bilayer CoI5 | ML-r2SCAN+rVV10 (remark: this method failed a lab check) | separation energy per unit area 0.26 J m-2
orthorhombic Tc2CuB [Cmcm], (010) facet | ML-r²SCAN | E$_{vac}$ − E$_F$ 4.8 eV
trigonal Li$_6$TeS$_2$ [P31m] | ML-r²SCAN | high-frequency dielectric constant ε$_∞$ 4.2
Sr$_2$Nb$_5$O$_9$ (001) deposited on Li$_2$Se (110), coincidence cell 3 | ML-r2SCAN+rVV10 (remark: this method failed a lab check) | work of separation per unit area 0.8 J m-2